Estimates for ideal, clean interfaces

Within surrogate r²SCAN+rVV10, C2/m Ni3Sn4(100) on Ibam Ti6Ge5(110) is found to have a work of separation of 2.72 J/m². Within surrogate r²SCAN+rVV10, face-centered cubic Ag(110) deposited on rhombohedral NaScO2(10-14) (remark: this method failed a lab check: work of separation) is found to have a work of separation of 0.64 J/m². tetragonal PdHg(111) deposited on monoclinic SrBi2O4(100) was studied in surrogate r²SCAN+rVV10 (remark: this method failed a lab check: work of separation), where its work of separation equals 0.69 J/m². Within surrogate r²SCAN+rVV10, orthorhombic LaOS(201) deposited on cubic PbS(100) is found to have a work of separation of 0.68 J/m². Within surrogate r²SCAN+rVV10, I4/mcm Ir3Si(101) on Fm-3m Pt(100) is found to have a work of separation of 4.66 J/m². tetragonal TaMoN(001) deposited on antifluorite Be2C(111) was studied in surrogate r²SCAN+rVV10 (remark: this method failed a lab check: work of separation), where its work of separation equals 1.07 J/m². Within surrogate r²SCAN+rVV10, Ni(111) on ZrSi(210) (FeB structure) (remark: this method has passed no lab check, and failed one on pairs that react) is found to have a work of separation of 3.85 J/m². Within surrogate r²SCAN+rVV10, β-MoTe2(001) deposited on rhombohedral Y6WO12(11-20) (remark: this method failed a lab check: work of separation) is found to have a work of separation of 0.51 J/m². Within surrogate r²SCAN+rVV10, bcc Nb(110) deposited on cubic AlSb(100) (remark: this method failed a lab check: work of separation) is found to have a work of separation of 2.48 J/m². Within surrogate r²SCAN+rVV10, hexagonal Dy(10-11) deposited on C15 PrMg2(111) is found to have a work of separation of 2.09 J/m². bcc Nb(110) deposited on hexagonal Ru(10-10) was studied in surrogate r²SCAN+rVV10, where its work of separation equals 5.87 J/m². orthorhombic CaTiO3(100) deposited on orthorhombic LaGaO3(100) was studied in surrogate r²SCAN+rVV10, where its work of separation equals 2.83 J/m². Within surrogate r²SCAN+rVV10, tetragonal Cu2CdSiTe4(001) deposited on cubic TiPtGe(100) is found to have a work of separation of 1.55 J/m². Within surrogate r²SCAN+rVV10, bcc Mo(110) deposited on orthorhombic ScAlN2(110) [wurtzite (10-10)] (remark: this method failed a lab check: work of separation) is found to have a work of separation of 2.45 J/m². rhombohedral NdAlO3(0001) deposited on InSe(0001) [P63/mmc] was studied in surrogate r²SCAN+rVV10, where its work of separation equals 0.36 J/m². cubic La2Hf2O7(110) deposited on cubic CsH(110) was studied in surrogate r²SCAN+rVV10, where its work of separation equals 0.53 J/m². Within surrogate r²SCAN+rVV10, monoclinic HfTe3(001) deposited on tetragonal Cu2ZnSiTe4(001) (remark: this method failed a lab check: work of separation) is found to have a work of separation of 0.43 J/m². Within surrogate r²SCAN+rVV10, Fd-3m ZnCr2O4(100) on I4/mmm Bi2O2Te(103) is found to have a work of separation of 1.46 J/m². tetragonal BaMoO4(001) deposited on hexagonal CuAlO2(10-10) was studied in surrogate r²SCAN+rVV10, where its work of separation equals 0.63 J/m². face-centered cubic Ag(110) deposited on B2 HoMg(110) was studied in surrogate r²SCAN+rVV10, where its work of separation equals 2.27 J/m². orthorhombic YSi(001) deposited on NaCl-type ThSe(100) was studied in surrogate r²SCAN+rVV10, where its work of separation equals 1.16 J/m². chalcopyrite AgGaTe2(101) deposited on rhombohedral CuRhO2(10-14) was studied in surrogate r²SCAN+rVV10, where its work of separation equals 1.16 J/m². hexagonal Y5Ge3(10-10) deposited on hexagonal HfB2(10-11) was studied in surrogate r²SCAN+rVV10, where its work of separation equals 3.23 J/m². B1 KI(100) deposited on cubic CsH(100) was studied in surrogate r²SCAN+rVV10, where its work of separation equals 0.17 J/m². cubic TiC(100) deposited on tetragonal Mo5Ge3(100) was studied in surrogate r²SCAN+rVV10, where its work of separation equals 1.91 J/m². Within surrogate r²SCAN+rVV10, hexagonal ScB2(0001) deposited on hexagonal TiB2(10-11) is found to have a work of separation of 4.79 J/m². tetragonal Mo5Si3(100) deposited on tetragonal PtS(001) was studied in surrogate r²SCAN+rVV10 (remark: this method failed a lab check: work of separation), where its work of separation equals 2.81 J/m². Within surrogate r²SCAN+rVV10, cubic Laves phase ScNi2(100) deposited on cubic Ta3Al2C(110) is found to have a work of separation of 4.31 J/m². cubic ZnSe(110) deposited on perovskite KTaO3(110) was studied in surrogate r²SCAN+rVV10, where its work of separation equals 0.9 J/m². Within surrogate r²SCAN+rVV10, tetragonal FePd(101) deposited on cubic NdSe(100) is found to have a work of separation of 2.01 J/m². Within surrogate r²SCAN+rVV10, cubic LaNi2(100) deposited on tetragonal ZnF2(110) (remark: this method failed a lab check: work of separation) is found to have a work of separation of 1.73 J/m². Within surrogate r²SCAN+rVV10, In(101) on V-ended V3Si(111) (A15 structure) (remark: this method has passed no lab check, and failed one on pairs that react) is found to have a work of separation of 2.89 J/m².